# Values estimated by a neural network for real and hypothetical materials (not calculations)

With ML-r2SCAN+rVV10 with HSE06 band edges, we obtain for iron incorporated on the zirconium sublattice (FeZr) in TbInZrS<sub>5</sub> (Pnma) (remark: further charges may be stable; 4f levels left out) an acceptor ionization energy (0/−) of 0.59 eV.